- AgCaCsF14Tl3 in Ama2: ML-r²SCAN electron band mass 5.2 m₀
- amorphous Si0.74Hf0.15Ti0.07Bi0.04Ox: ML-r2SCAN with HSE06's shift (remark: a learned potential made the glass; this method failed a lab check) estimated band gap energy by the Tauc method 4.84 eV
- AsSY2 in R-3m: ML-r2SCAN+rVV10 estimated band-gap energy 0.00 eV
- KSm2PaS4 in R-3m, (01-18) surface: ML-r²SCAN work function Φ 2.30 eV
- Fe0.58B0.23Y0.19 glass: ML-r²SCAN (remark: a learned potential made the glass; the modulus is about 15% above a fully relaxed glass's) tensile modulus 108 GPa
- tetragonal SnF4(001)/hexagonal ZnS(0001)A [4H polytype] heterojunction: ML-r2SCAN+rVV10 with HSE06 band edges VBO (SnF4 − ZnS) -4.12 eV
- Nb49As6Se17 in Pmm2: ML-r2SCAN+rVV10 E_f -0.60 eV atom⁻¹
- Si(111)–Fe3N interface: ML-r²SCAN interfacial energy σ 1.80 J m-2